Output of a DFT surrogate for known or invented materials (not first-principles results)

With ML-DFT-r2SCAN, we obtain for AlIn3Si12N20 (P2_1) a predicted energy band gap of 3.21 eV.
Calculations on the CdZnO (Cd fraction 0.125)/InAlN (In fraction 0.0625) interface grown on Al0.375Ga0.625N(0001) with ML-HSE06 + SOC (remark: this method failed a lab check) yield a valence band discontinuity ΔE_v (positive if higher in Cd0.125Zn0.875O) of 0.78 eV.
With ML-r²SCAN, quasi-harmonic to first order, we obtain for Th3MnSi5 (P-62m) a r²SCAN orientation-averaged coefficient of linear thermal expansion at 300 K of 11.0 ×10⁻⁶ K⁻¹.
With ML-r²SCAN+rVV10, we obtain for amorphous Zn0.61Ti0.26Sn0.13O1.39 (remark: a learned potential made the glass) a formation energy E_f of -2.16 eV/atom.
With ML-DFT-r2SCAN, we obtain for LaZr6MnAl11Cu16 (P4/nmm) a predicted energy band gap of 0.00 eV.
With ML-r²SCAN+rVV10, we obtain for CaSn4Te5 (I4/m) (temperature: 300) an isotropic average of the lattice thermal conductivity tensor at 300 K without isotopic disorder (phonon Boltzmann equation, r2SCAN meta-GGA) of 1.42 W m-1 K-1.
Calculations on amorphous ZrO2 with a crystalline IrMo overlayer with ML-DFT-r2SCAN (remark: a learned potential made the glass) yield a W_sep (unrelaxed) of 2.99 J/m².
With ML-DFT-HSE06, we obtain for the (100) facet of TlBI4 (P2_1/c) (from the bulk band edges) a valence band maximum below the vacuum level of 6.61 eV.
Calculations on 2L-SnBi2Se4 with ML-r²SCAN+rVV10 (remark: this method failed a lab check) yield a separation energy per unit area of 0.297 J/m².
With ML-r²SCAN+D3, we obtain for amorphous Ga0.16Ge0.43Te0.41 (remark: a learned potential made the glass) a predicted band gap E_g excluding band-tail states of 1.14 eV.
Calculations on a zirconium-on-yttrium substitution in YSc3Se6 (P2_1/m) with ML-DFT-HSE06 (remark: further charges may be stable) yield an acceptor level (0/-) above E_v of 1.38 eV.
With ML-HSE06 + SOC, we obtain for In0.625Ga0.375As0.375P0.625/Al0.3125Ga0.6875As0.5Sb0.5 on InP(001) (remark: this method failed a lab check) a conduction band discontinuity ΔE_c (positive if higher in Al0.3125Ga0.6875As0.5Sb0.5) of 0.53 eV.
With ML-DFT-r2SCAN, we obtain for the (010) facet of β-CaB4O7 a valence band maximum below the vacuum level of 6.59 eV.
Calculations on the tetragonal WSi2(110)/tetragonal CdZnTe2(112) [zincblende (110)] interface with ML-r²SCAN+rVV10 with HSE06 band edges (remark: this method failed a lab check) yield a Φ_Bn of 0.61 eV.
Calculations on La2O3 (Pbcn) with ML-DFT-HSE06 yield a predicted energy band gap of 5.24 eV.
Calculations on the orthorhombic Ag3Sn(100)/tetragonal BaS3(001) interface, coincidence cell 2 with ML-r²SCAN+rVV10 with HSE06 band edges (remark: this method failed a lab check) yield a Φ_Bn of 0.66 eV.
Calculations on the PdGa5/In2AsP(001) interface with ML-DFT-r2SCAN yield an interfacial energy of 0.39 J/m².
With ML-r²SCAN with hybrid band edges, we obtain for the 4H-SiC–amorphous N0.8Nb0.2O1.7 interface (remark: a learned potential made the glass; this method failed a lab check) a conduction band offset (barrier for electrons) of 0.88 eV.
Calculations on RbKHfCl6 (P-31c) with ML-r²SCAN+rVV10 yield an electron effective mass of 13.0 m0.
Calculations on Ba2VPt7P3 (I-4m2) with ML-DFT-HSE06 yield a predicted energy band gap of 0.00 eV.
Calculations on Cd14In7I19Cl14 (Cm) with ML-r²SCAN+rVV10 yield a formation energy per atom of -0.89 eV/atom.
With ML-DFT-r2SCAN, we obtain for Ca2TiO4 (I4/mmm) an average linear thermal expansivity at T = 300 K of 12.1 ×10⁻⁶ K⁻¹.
With ML-r²SCAN with HSE06 band edges, we obtain for a titanium-on-gallium substitution in Ga2S3 (P6_1) (remark: further charges may be stable) a donor level (+/0) above E_v of 1.28 eV.
Calculations on the ML InSe/W(111) interface with ML-r²SCAN+rVV10 with HSE06 band edges (remark: this method failed a lab check) yield a Φ_Bn of 1.03 eV.
Calculations on amorphous Sn0.7Hf0.3O1.22N0.52 on 4H-SiC with ML-r²SCAN with hybrid band edges (remark: a learned potential made the glass; this method failed a lab check) yield a conduction band offset (barrier for electrons) of -1.31 eV.
With ML-DFT-r2SCAN, we obtain for CuGaAl4S8 (P-42m) an isotropic average of the lattice thermal conductivity tensor at 300 K without isotopic disorder (phonon Boltzmann equation, r2SCAN meta-GGA) of 9.0 W m-1 K-1.
Calculations on a tin-on-lithium antisite defect in Li6Sn2O7 (C2/c) with ML-DFT-HSE06 (remark: further charges may be stable) yield a donor level (+/0) above E_v of 4.26 eV.
Calculations on Nb4Cr4CH3 (R-3m) with ML-DFT-r2SCAN yield a predicted energy band gap of 0.00 eV.
Calculations on amorphous Sn35Ga34Sb31 oxide with ML-r²SCAN+rVV10 (remark: a learned potential made the glass) yield an E of 117 GPa.
With ML-DFT-r2SCAN, we obtain for Ac2Zr3AsH2I7 (P-3m1) an electron effective mass of 0.92 m0.
Calculations on the (01-12) surface of Fr3KBa12Nb4Re8O48 (R3m) with ML-DFT-r2SCAN yield a surface energy γ of 0.67 J/m².
Calculations on the (116) facet of LiPd4Al3 (I4/mmm) with ML-r²SCAN+rVV10 yield a surface energy γ of 1.69 J/m².